Estimates, from a fitted model

Each compound, then its ML-estimated θ_D [K]
Ni₃Bi₂O₂, 184
Co₂V, 463
MgN6, 390
Ni₂PSe₂, 245
Pb₀.₇Sn₀.₅₃Se₀.₄₇Te₀.₃ (space group Fm-3m), 159
La₀.₉Ce₀.₁AlNi₄, 374
Mo₄Ga₁₈.₈₇S₂.₁₃, 294
Ba₀.₃Na₀.₇Co₃Ru₄O₁₂, 512